a-SiN0.562 (2.782 g/cc) by ML-r²SCAN+rVV10 (remark: a learned potential made the glass) => mean bond length ⟨d⟩ 1.99 angstrom
a-Zr28.8Ta3.9O67.3 by ML-r²SCAN+rVV10 (remark: a learned potential made the glass) => mean bond length ⟨d⟩ 2.12 angstrom